Approximate values from a learned model:

YCu2/AlN (0001) interface / ML-r2SCAN / interface energy 1.34 J/m²